Approximate values from a learned model for possibly hypothetical materials (not calculations).

1. Al0.25Ga0.75As0.125P0.875/gallium arsenide, coherently strained to (001)-oriented Al0.375Ga0.625P: ML-HSE06 with spin–orbit coupling (remark: this method failed a lab check) valence band offset of Al0.25Ga0.75As0.125P0.875 with respect to GaAs -0.77 eV
2. Nb2IrB6 in Cmcm: ML-r2SCAN meta-GGA shear modulus G 192 GPa
3. MgAg6Pt3F4 in Imm2: ML-r2SCAN meta-GGA electron-phonon resistivity at 300 K 15.4 μΩ-cm
4. Sb4Se3Te3 in P21/m, (20-1) surface: ML-r2SCAN+rVV10 E_surf 0.23 J/m²
5. TiAl(101) on GaPO4(01−12) (berlinite structure): ML-r2SCAN+rVV10 with HSE06 band edges E_c − E_F at the interface 2.12 eV
6. KTh2SnAs3O14 in Cm: ML-r2SCAN meta-GGA shear modulus G 37.6 GPa
7. TbSbCl6 in I222: ML-r2SCAN+rVV10 formation energy from the elements -1.83 eV atom⁻¹
8. 1L-MoS2/titanium disulfide interface: ML-r2SCAN+rVV10 with HSE06 band edges (remark: this method failed a lab check) E_c − E_F at the interface 1.61 eV
9. zinc telluride/indium phosphide, coherently strained to (001)-oriented Al0.5625Ga0.4375Sb: ML-HSE06 with spin–orbit coupling (remark: this method failed a lab check) conduction band offset of InP with respect to ZnTe -1.11 eV
10. P3121 Te(10-10) on F-43m BeSe(110): ML-r2SCAN+rVV10 (remark: this method failed a lab check) work of separation W_sep 0.20 J/m²
11. zinc sulfide (001)/YNi interface: ML-r2SCAN with HSE06 band edges (remark: this method failed a lab check) E_c − E_F at the interface 0.84 eV
12. zirconium in P6/mmm, dilute Mo dopant: ML-r2SCAN meta-GGA enthalpy of solution from the pure element 1.12 eV
13. Fm-3m Ir(100) on I-42m Cu2CdSnTe4(001): ML-r2SCAN+rVV10 with HSE06 band edges (remark: this method failed a lab check) E_c − E_F at the interface 0.33 eV
14. Ba2Sr3Ni5O10 in Cc, Ni vacancy, in the growth that favours it most: ML-r2SCAN with HSE06 band edges (remark: further charges may be stable) formation energy for E_F in the middle of the band gap 0.65 eV
15. amorphous Mg50Si41Y9 oxide: ML-r2SCAN+rVV10 (remark: a learned potential made the glass) mass density 3.09 g/cm3
16. a-Si17.1Ta14O69: ML-r2SCAN+rVV10 (remark: a learned potential made the glass) mass density 4.64 g/cm3
17. Im-3m Cs(100) on Fm-3m ZrC(100): ML-r2SCAN+rVV10 (remark: this method failed a lab check) work of separation W_sep 0.54 J/m²
18. Ba2Mg2CdSi2As6 in P-1: ML-r2SCAN+rVV10 predicted bandgap energy 1.07 eV
19. YSc3Cl12O48 in P6_3/m: ML-HSE06 hybrid DFT predicted bandgap energy 6.02 eV
20. MgZnRu6O14 in Cm: ML-r2SCAN+rVV10 shear modulus G 63 GPa
21. Ba2CaCSO8 in Fm-3m: ML-r2SCAN meta-GGA m_e* 0.82 m0
22. a-Hf16.9Si13.6Al3.4O66.1: ML-r2SCAN meta-GGA (remark: a learned potential made the glass) static dielectric constant ε_0 10.2
23. cuprite copper(I) oxide, Mg-on-Cu substitution: ML-r2SCAN meta-GGA (remark: further charges may be stable) (0/+) charge transition level above the VBM 1.63 eV
24. Nb3In3C in Fd-3m: ML-r2SCAN, quasi-harmonic to first order r2SCAN-calculated average linear thermal expansivity at room temperature 9.7 ppm/°C
25. Bi2I4O13 in P2_12_12_1: ML-r2SCAN+rVV10 m_e* 1.84 m0
26. monolayer BiOBr on Cr(110): ML-r2SCAN+rVV10 with HSE06 band edges (remark: this method failed a lab check) E_c − E_F at the interface -0.58 eV
27. 1L-MoSe2/vanadium diselenide interface: ML-r2SCAN+rVV10 unrelaxed W_sep 0.32 J/m²
28. lanthanum oxyselenide (0001) covered by tantalum disilicide (0001), fit 3: ML-r2SCAN+rVV10 with HSE06 band edges (remark: this method failed a lab check) E_c − E_F at the interface 0.99 eV
29. vanadium (110) on top of niobium pentoxide (111) (B-type pentoxide type): ML-r2SCAN+rVV10 (remark: this method failed a lab check) work of separation W_sep 3.24 J/m²
30. SnGe4Te4S in R3m: ML-r2SCAN meta-GGA formation energy from the elements -0.10 eV atom⁻¹
31. C8H5FeNO2S in P-1: ML-r2SCAN+rVV10 shear modulus G 6.1 GPa
32. a-Si28.8Ca6.8O64.4: ML-r2SCAN meta-GGA (remark: a learned potential made the glass) static dielectric constant ε_0 5.49